At the ML-r2SCAN+rVV10 level, amorphous (Al2O3)0.527(SiO2)0.382(CaO)0.092 (remark: a learned potential made the glass) shows a density of 2.90 g/cm³.
At the ML model of a learned potential level, amorphous As16Ge34S50 shows a density of 3.35 g/cm³.